Learned estimates of DFT results for materials that may not exist:

Cd(0001)/monazite-structured LaPO4(010) interface | ML-r2SCAN+rVV10 with HSE06 band edges | electron barrier: 3.21 eV
KNa2Pb3Mg3Ga3Se12 in I222, (100) surface | ML-r2SCAN | surface energy: 0.30 J/m²